Surrogate-model predictions

We ran ML-r2SCAN+rVV10 on Pnma PbCl2(101) with a F-43m GaSb(110) overlayer and found that its ideal work of separation (W_sep) is 0.56 J/m^2.

We ran ML-r2SCAN+rVV10 on I4/mcm Mo2B(101) with an I4/mmm Y2BiO2(103) overlayer and found that its ideal work of separation (W_sep) is 2.23 J/m^2.

We ran ML-r2SCAN+rVV10 on Fm-3m Ir2P(111) on Pm-3n V3Si(100) and found that its ideal work of separation (W_sep) is 4.8 J/m^2.

When P63/mmc K3P(10-10) on P-3m1 TiS2(0001) is calculated with ML-r2SCAN+rVV10, the ideal work of separation (W_sep) is 0.79 J/m^2.

When F-43m ZnSe(111)B with a P6_3mc CdBr2(0001) [4H polytype] overlayer is calculated with ML-r2SCAN+rVV10, the ideal work of separation (W_sep) is 0.3 J/m^2.

When Fm-3m YP(100) on P-4m2 Ga2AsP(001) [zincblende (100)] is calculated with ML-r2SCAN+rVV10 (remark: this method failed a lab check: work of separation), the ideal work of separation (W_sep) is 1.27 J/m^2.

When I4/m Ba2CaWO6(001) with a P-42m AgIn5Se8(001) overlayer is calculated with ML-r2SCAN+rVV10, the ideal work of separation (W_sep) is 0.64 J/m^2.

We ran ML-r2SCAN+rVV10 on I4_1/amd Mo2N(001) with a P6/mmm ScB2(10-11) overlayer and found that its ideal work of separation (W_sep) is 3.46 J/m^2.

We ran ML-r2SCAN+rVV10 on Pnma SrIn2O4(001) on I4/mmm Bi2O2Te(101) and found that its ideal work of separation (W_sep) is 0.76 J/m^2.

When Pm-3m Cu3Au(110) on P63/mmc Pt2B(0001) is calculated with ML-r2SCAN+rVV10, the ideal work of separation (W_sep) is 3.62 J/m^2.

We ran ML-r2SCAN+rVV10 on P6/mmm YSi2(10-11) with a Pm-3m TmIn3(110) overlayer and found that its ideal work of separation (W_sep) is 1.59 J/m^2.

When Pnma Ca2Si(001) with a P2/c MgWO4(110) overlayer is calculated with ML-r2SCAN+rVV10, the ideal work of separation (W_sep) is 1.63 J/m^2.

We ran ML-r2SCAN+rVV10 on Fm-3m NdSb(100) with a P4/mbm Nb3B2(110) overlayer and found that its ideal work of separation (W_sep) is 2.4 J/m^2.

When Im-3m Ta(110) on F-43m LiZnN(110) is calculated with ML-r2SCAN+rVV10 (remark: this method failed a lab check: work of separation), the ideal work of separation (W_sep) is 3.51 J/m^2.

We ran ML-r2SCAN+rVV10 on P6_3mc MoN(10-11) with a P-6m2 WC(11-20) overlayer and found that its ideal work of separation (W_sep) is 4.62 J/m^2.

We ran ML-r2SCAN+rVV10 on F-43m InP(100) with a Fm-3m AgBr(100) overlayer and found that its ideal work of separation (W_sep) is 1.06 J/m^2.

We ran ML-r2SCAN+rVV10 on Pnma SrCaGe(100) with a R-3c AlF3(01-12) overlayer and found that its ideal work of separation (W_sep) is 0.79 J/m^2.

When Pmmn Cu3Sn(001) with a R-3m PtTe(0001) overlayer is calculated with ML-r2SCAN+rVV10, the ideal work of separation (W_sep) is 0.77 J/m^2.

We ran ML-r2SCAN+rVV10 on P4_2/mnm TaO2(110) with a Pm-3m YMg(111) overlayer and found that its ideal work of separation (W_sep) is 2.31 J/m^2.

When a Zr(0001) coating on β-gallia-structured Al2O3(100) is calculated with ML-r2SCAN+rVV10 (remark: this method failed a lab check: a work of adhesion's change between two substrates), the separation work is 1.33 J/m^2.

When a Re(0001) coating on V-terminated SrVO3(001) is calculated with ML-r2SCAN+rVV10 (remark: this method has passed no lab check, and failed one on pairs that react), the separation work is 1.96 J/m^2.

We ran ML-r2SCAN+rVV10 on Pm-3m MgPd(111) on F-43m ZnS(110) (remark: this method failed a lab check: work of separation) and found that its ideal work of separation (W_sep) is 1.4 J/m^2.

We ran ML-r2SCAN+rVV10 on R-3m RbTbSe2(10-11) with a Cmcm CrB(111) overlayer (remark: this method failed a lab check: work of separation) and found that its ideal work of separation (W_sep) is 0.85 J/m^2.

We ran ML-r2SCAN+rVV10 on Fm-3m HoTe(100) with a P6_3/mmc Be(10-11) overlayer and found that its ideal work of separation (W_sep) is 1.57 J/m^2.

When Pm-3m PbTiO3(110) with an Imma Ca3GeO(121) overlayer is calculated with ML-r2SCAN+rVV10, the ideal work of separation (W_sep) is 1.66 J/m^2.

We ran ML-r2SCAN+rVV10 on P-3c1 Mg4Nb2O9(0001) with a P6_3mc CdSe(0001)A overlayer and found that its ideal work of separation (W_sep) is 0.63 J/m^2.

We ran ML-r2SCAN+rVV10 on Pm-3m ScRh3(110) with a Fm-3m CoSi2(110) overlayer and found that its ideal work of separation (W_sep) is 4.41 J/m^2.

We ran ML-r2SCAN+rVV10 on Fm-3m CoO(100) with an Ima2 Ba2In2O5(100) overlayer and found that its ideal work of separation (W_sep) is 1.22 J/m^2.

When P4/nmm PbClF(001) with a Fm-3m NiO(100) overlayer is calculated with ML-r2SCAN+rVV10, the ideal work of separation (W_sep) is 0.53 J/m^2.

We ran ML-r2SCAN+rVV10 on P21/m HfSe3(001) on P42/nmc ZrO2(100) and found that its ideal work of separation (W_sep) is 0.6 J/m^2.

We ran ML-r2SCAN+rVV10 on Pm-3m MgAu(110) on P21/c Pt5Se4(001) and found that its ideal work of separation (W_sep) is 1.77 J/m^2.

We ran ML-r2SCAN+rVV10 on Cc Cu2GeSe3(010) with a Cc Cu2SiSe3(010) overlayer and found that its ideal work of separation (W_sep) is 1.11 J/m^2.